Neural-network predictions for possibly hypothetical materials:

formula & space group & functional & effective hole mass [m_e] \\
\hline
FeBr2Cl & Imm2 & ML-r2SCAN+rVV10 & 2.1 \\
BaPbW2O8 & I-4 & ML-r2SCAN+rVV10 & 2.4 \\
RbNaHfCl6 & P-31c & ML-r2SCAN+rVV10 & 17 \\
NaGeSiN3 & Cc & ML-r2SCAN+rVV10 & 1.9 \\
K2CoBr4 & P21/m & ML-r2SCAN+U+rVV10 & 5 \\
CoS3NH4I & Aea2 & ML-r2SCAN+rVV10 & 2.1 \\
KV5O8 & Cm & ML-r2SCAN & 6 \\
K3Be2Tl3CCl12 & Cm & ML-r2SCAN+rVV10 & 2.3 \\